Values estimated by a neural network for real and hypothetical materials:

ML-r2SCAN with HSE06 band edges gives hydrogen in an interstitial position in trigonal Bi$_{2}$In$_{4}$S$_{9}$ (P$\bar{3}$c1, trigonal) (in the growth regime where the defect forms most readily) (remark: further charges may be stable) a formation energy with Fermi level in mid gap of 0.90 eV.
ML-r2SCAN meta-GGA gives rhombohedral K2Li2Sc3AlCl16 (R-3) a shear modulus of 9.7 GPa.
ML-r2SCAN meta-GGA predicts that orthorhombic SrZnOTe (P2$_{1}$2$_{1}$2$_{1}$, orthorhombic) has a formation energy of -1.83 eV per atom.
ML-r2SCAN meta-GGA predicts that the (10$\bar{1}$7) surface plane of rhombohedral Ag$_{6}$MnGa (R$\bar{3}$m, rhombohedral) has a surface energy of 0.99 J/m².
ML-r2SCAN meta-GGA gives Er$_{5}$Si$_{3}$ on top of Si (001), with interfacial Pt an interface energy of 0.08 J/m².
ML-r2SCAN meta-GGA gives orthorhombic ZnPt$_{3}$O$_{6}$ (Cmmm, orthorhombic) (remark: without LO-TO splitting) a highest zone-center phonon of 744 cm⁻¹.
ML-r2SCAN+rVV10 gives the Co (10$\bar{1}$0)/1L-PdS$_{2}$ junction a unrelaxed work of separation of 2.86 J/m².
ML-r2SCAN meta-GGA gives Fe$_{3}$Si on top of Ge (110) an interface energy of 2.04 J/m².
ML-HSE06 hybrid DFT predicts that orthorhombic MgGaNbW$_{2}$Te$_{8}$ (Cmc2$_{1}$, orthorhombic) has a predicted band gap of 0.95 eV.
ML-r2SCAN meta-GGA predicts that MgAg3Fe2 (Cmmm) has a plasma frequency of 5.50 eV.
ML-r2SCAN with HSE06 band edges predicts that PdSn$_{4}$ on top of β-Ga$_{2}$O$_{3}$ (001) (remark: this method failed a lab check) has an electron barrier of 0.95 eV.
ML-r2SCAN meta-GGA predicts that orthorhombic NdY$_{2}$In$_{9}$Pd$_{6}$ (Immm, orthorhombic) has a phonon-limited resistivity at 300 K of 37.3 μΩ cm.
ML-r2SCAN with HSE06 band edges gives a silicon antisite on the germanium site in cubic GeSi (F$\bar{4}$3m, cubic) (in the growth regime where the defect forms most readily) (remark: further charges may be stable) a formation energy with Fermi level in mid gap of 0.12 eV.
ML-r2SCAN meta-GGA gives Pd$_{5}$B$_{2}$ on top of BeTe (110) an interface energy of 0.77 J/m².
ML-r2SCAN+rVV10 gives Rh in dilute solid solution in rhombohedral Sb (R$\bar{3}$m, rhombohedral) a heat of solution from its element of 0.23 eV.
ML-r2SCAN meta-GGA predicts that orthorhombic Zr$_{2}$Fe$_{2}$GeSi (Pmma, orthorhombic) has a shear modulus of 81 GPa.
ML-DFT (PBEsol) gives orthorhombic Ti$_{6}$Ga$_{2}$TeAs (Pmmm, orthorhombic) a bulk modulus of 130 GPa.
ML-G0W0 with spin-orbit coupling gives orthorhombic Ca$_{16}$NpTa$_{7}$Ga$_{8}$O$_{48}$ (Amm2, orthorhombic) a predicted band gap of 3.21 eV.
ML-r2SCAN meta-GGA predicts that HfIr$_{3}$ on top of AlP (110) has an interface energy of 0.66 J/m².
ML-r2SCAN meta-GGA predicts that hexagonal K$_{2}$S$_{2}$ (P$\bar{6}$2m, hexagonal) (for T = 300 K) has an isotopically pure lattice thermal conductivity of 1.65 W/(m K).
ML-r2SCAN+rVV10 with HSE06 band edges gives the Nb (100)/1L-GaSe junction (remark: this method failed a lab check) an electron barrier of 1.73 eV.
ML-r2SCAN and HSE06 predicts that orthorhombic AgZnGaS$_{3}$ (C222$_{1}$, orthorhombic) has a static dielectric constant of 8.4.
ML-HSE06 hybrid DFT predicts that the (10$\bar{1}$1) surface plane of hexagonal Ba$_{2}$LaTa$_{3}$Cu$_{2}$O$_{12}$ (P6$_{3}$, hexagonal) (from the bulk band edges) has an ionization energy of 4.94 eV.
ML-r2SCAN with HSE06 band edges predicts that fluorine at the oxygen position in δ-SrSiO$_{3}$ (in the growth regime where the defect forms most readily) (remark: further charges may be stable) has a formation energy with Fermi level in mid gap of 0.40 eV.